Machine-learning estimates, not calculations

With estimated r2SCAN+rVV10, we obtain for Mo(110) (Im3̄m) deposited on TiS₂(0001) (P3̄m1) (remark: this method failed a lab check: work of separation) a work of separation of 2.38 J/m².
With estimated r2SCAN+rVV10, we obtain for Al-terminated Ti₂AlN(0001) (211 MAX structure) covered by Mo(110) (remark: this method has passed no lab check, and failed one on pairs that react) a work of separation of 4.63 J/m².
Calculations on YF₃(001) (β-YF3 structure) covered by Sc(0001) with estimated r2SCAN+rVV10 (remark: this method failed a lab check: a work of adhesion's change between two substrates) yield a work of separation of 1.4 J/m².
With estimated r2SCAN+rVV10, we obtain for ZrS₃(001) (P2₁/m) deposited on Rb₂PbCl₆(110) (Fm3̄m) a work of separation of 0.19 J/m².
With estimated r2SCAN+rVV10, we obtain for TiN(100) (Fm3̄m) deposited on AlP(100) (F4̄3m) (remark: this method failed a lab check: work of separation) a work of separation of 1.25 J/m².
Calculations on Pm-3m ScAl3(110) on Pmc21 AlInN2(100) [wurtzite (11-20)] with estimated r2SCAN+rVV10 (remark: this method failed a lab check: work of separation) yield a work of separation of 2.43 J/m².
With estimated r2SCAN+rVV10, we obtain for Si₃Ge(112) (P4̄m2) [diamond structure (110)] deposited on LaAlO₃(112̄0) (R3̄c) a work of separation of 1.85 J/m².
With estimated r2SCAN+rVV10, we obtain for K(110) (Im3̄m) deposited on B₆As(101̄1) (R3̄m) (remark: this method failed a lab check: work of separation) a work of separation of 1.28 J/m².
With estimated r2SCAN+rVV10, we obtain for AlGaN₂(110) (Pmc2₁) [wurtzite (10-10)] deposited on SnF₃(111) (Fm3̄m) a work of separation of 1.59 J/m².
With estimated r2SCAN+rVV10, we obtain for TiGe₂(111) (Fddd) deposited on NbAs(001) (I4₁md) a work of separation of 3.49 J/m².
With estimated r2SCAN+rVV10, we obtain for SrNb₄O₆(001) (P4/mmm) deposited on BaHfN₂(001) (P4/nmm) (remark: this method failed a lab check: work of separation) a work of separation of 2.56 J/m².
With estimated r2SCAN+rVV10, we obtain for Pnma NiGe(001) on Pm-3m CoAl(110) a work of separation of 2.86 J/m².
With estimated r2SCAN+rVV10, we obtain for ZrC(001) (rock salt structure) covered by TiN(001) (remark: this method has passed no lab check, and failed one on pairs that react) a work of separation of 1.44 J/m².
Calculations on Pbcn CaNb2O6(100) on R-3c NaNO3(11-20) with estimated r2SCAN+rVV10 yield a work of separation of 0.53 J/m².
Calculations on Pm-3m ScPt3(110) on Fm-3m Rh(100) with estimated r2SCAN+rVV10 yield a work of separation of 4.66 J/m².
With estimated r2SCAN+rVV10, we obtain for Fm-3m Cu(110) on P-6m2 ZrTe(10-11) a work of separation of 2.43 J/m².